Estimates for ideal, clean interfaces

Zn(0001) bonded to MgAl₂O₄(001) (spinel structure); ML-predicted r2SCAN+rVV10 (remark: this method failed a lab check: a work of adhesion's change between two substrates); work of interfacial separation per unit area: 0.43 J m⁻²
Ta(110) [Im-3m] with a HoRh(110) [Pm-3m] overlayer; ML-predicted r2SCAN+rVV10; interface separation energy: 3.97 J m⁻²
CdSe(10-10) [P6₃mc] with a MoGe₂(101) [Pnma] overlayer; ML-predicted r2SCAN+rVV10 (remark: this method failed a lab check: work of separation); interface separation energy: 1.06 J m⁻²
ScSb(100) [Fm-3m] with a TaSb₂(001) [C2/m] overlayer; ML-predicted r2SCAN+rVV10; interface separation energy: 1.64 J m⁻²
LaZn₅(11-21) [P6/mmm] with a TaAs(001) [I4₁md] overlayer; ML-predicted r2SCAN+rVV10; interface separation energy: 3.56 J m⁻²
SrF₂(111) [Fm-3m] with a ScRh₃(111) [Pm-3m] overlayer; ML-predicted r2SCAN+rVV10 (remark: this method failed a lab check: work of separation); interface separation energy: 0.67 J m⁻²
ZnSb(010) [Pbca] with a Ta₂GaC(0001) [P6₃/mmc] overlayer; ML-predicted r2SCAN+rVV10 (remark: this method failed a lab check: work of separation); interface separation energy: 2.68 J m⁻²
Zr(0001) on Mo2N(101) (anti-anatase structure); ML-predicted r2SCAN+rVV10 (remark: this method has passed no lab check, and failed one on pairs that react); work of interfacial separation per unit area: 4.76 J m⁻²
CuGaS₂(103) [I-42d] with a TaMoN(001) [P4/nmm] overlayer; ML-predicted r2SCAN+rVV10 (remark: this method failed a lab check: work of separation); interface separation energy: 1.36 J m⁻²
ZrN(100) [Fm-3m] with a Co₂B(101) [I4/mcm] overlayer; ML-predicted r2SCAN+rVV10; interface separation energy: 3.22 J m⁻²
AuZn(100) [Pm-3m] with a Co₂B(101) [I4/mcm] overlayer; ML-predicted r2SCAN+rVV10; interface separation energy: 3.5 J m⁻²
Zr₂Si(211) [I4/mcm] with a TbAs(100) [Fm-3m] overlayer; ML-predicted r2SCAN+rVV10; interface separation energy: 1.95 J m⁻²
I41md NbP(001) on I4/mcm Hf2Si(211); ML-predicted r2SCAN+rVV10; interface separation energy: 4.02 J m⁻²
K₂SO₄(001) [Pnma] with a NaN₃(01-12) [R-3m] overlayer; ML-predicted r2SCAN+rVV10; interface separation energy: 0.3 J m⁻²
TlCl(110) [Pm-3m] with a Zn₂PN₃(100) [Cmc2₁] overlayer; ML-predicted r2SCAN+rVV10; interface separation energy: 0.65 J m⁻²
InGaSb₂(100) [P-4m2] [zincblende (110)] with a Cu₃TaSe₄(110) [P-43m] overlayer; ML-predicted r2SCAN+rVV10; interface separation energy: 0.6 J m⁻²
Ba₂MgWO₆(100) [Fm-3m] with a CdS(100) [F-43m] overlayer; ML-predicted r2SCAN+rVV10; interface separation energy: 1.2 J m⁻²
NaI(100) [Fm-3m] with a Ta(110) [Im-3m] overlayer; ML-predicted r2SCAN+rVV10 (remark: this method failed a lab check: work of separation); interface separation energy: 0.51 J m⁻²
TiRe(111) [Pm-3m] with a Nb₃Te(111) [Pm-3n] overlayer; ML-predicted r2SCAN+rVV10; interface separation energy: 6.23 J m⁻²
RuGe(100) [P2₁3] with an In(001) [I4/mmm] overlayer; ML-predicted r2SCAN+rVV10 (remark: this method failed a lab check: work of separation); interface separation energy: 2.14 J m⁻²
Ta(110) [Im-3m] with a Hf₅Si₃(10-10) [P6₃/mcm] overlayer; ML-predicted r2SCAN+rVV10; interface separation energy: 4.39 J m⁻²
Nb₃Pt(110) [Pm-3n] with a CrB(010) [Cmcm] overlayer; ML-predicted r2SCAN+rVV10; interface separation energy: 5.43 J m⁻²
GaSb(111)A [F-43m] with a ScB₂(10-11) [P6/mmm] overlayer; ML-predicted r2SCAN+rVV10 (remark: this method failed a lab check: work of separation); interface separation energy: 1.72 J m⁻²
NaF(100) [Fm-3m] with a Hf₃Ge₂(100) [P4/mbm] overlayer; ML-predicted r2SCAN+rVV10 (remark: this method failed a lab check: work of separation); interface separation energy: 0.96 J m⁻²
ZrO₂(111) [P2₁/c] with a P(010) [Cmce] overlayer; ML-predicted r2SCAN+rVV10; interface separation energy: 0.31 J m⁻²
PbTiO₃(100) [Pm-3m] with a Co₂MnGa(110) [Fm-3m] overlayer; ML-predicted r2SCAN+rVV10 (remark: this method failed a lab check: work of separation); interface separation energy: 1.98 J m⁻²
Sm₂O₂S(0001) [P-3m1] with a Bi₂Te₃(0001) [R-3m] overlayer; ML-predicted r2SCAN+rVV10; interface separation energy: 0.34 J m⁻²
Ca(111) [Fm-3m] with a Zr₃AlN(021) [Cmcm] overlayer; ML-predicted r2SCAN+rVV10; interface separation energy: 1.98 J m⁻²
Pm-3m NiAl(111) on P6/mmm YGa2(0001); ML-predicted r2SCAN+rVV10; interface separation energy: 3.98 J m⁻²
Cu(111) bonded to HfO₂(110) (polar orthorhombic hafnia structure); ML-predicted r2SCAN+rVV10 (remark: this method failed a lab check: a work of adhesion's change between two substrates); work of interfacial separation per unit area: 1.36 J m⁻²
Pm-3m Ti3AlC(100) on Pm-3m Ti3AlN(111); ML-predicted r2SCAN+rVV10; interface separation energy: 3.71 J m⁻²
Hf₂Ge(211) [I4/mcm] with a Zr(0001) [P6₃/mmc] overlayer; ML-predicted r2SCAN+rVV10; interface separation energy: 3.64 J m⁻²